| Compound | Symmetry | System | Functional | Remark | Result |
|---|---|---|---|---|---|
| Sc₃Se₄ | C2/m | - | ML-r2SCAN, quasi-harmonic to first order | - | direction-averaged linear expansion coefficient α_L(300 K) computed with the r2SCAN functional 12.5 10⁻⁶/K |
| Fm-3m KBr(100) on I41/amd CaCrO4(110), fit 3 | - | - | ML-r2SCAN+rVV10 with HSE06 band edges | - | valence-band offset (KBr minus CaCrO₄) 1.52 eV |
| InAlAs₂(001)–RuAl interface | - | - | ML-r²SCAN | - | interfacial energy γ 1.03 J m-2 |
| amorphous Si1O1.22N0.52 on monolayer WS2 | - | - | ML-r2SCAN with hybrid band edges | a learned potential made the glass; this method failed a lab check | conduction-band offset (Si₁O₁.₂₂N₀.₅₂ minus WS₂) 2.35 eV |
| La2Pt2SnO9 | C2/m | (11-2) surface, from the bulk band edges | ML-r²SCAN | - | E_vac − E_VBM 5.64 eV |
| Hg₃OCl₄ | P2₁3 | (100) surface | ML-r²SCAN | - | surface energy γ 0.14 J m-2 |
| YHfPd₂ | Fm3̄m | neutral Pd-site vacancy (VPd), at the Pd-rich extreme | ML-r²SCAN | - | formation energy 1.93 eV |
| Sr(001)/LaScO₃(100) interface | - | - | ML-r2SCAN+rVV10 with HSE06 band edges | - | electron barrier height 1.25 eV |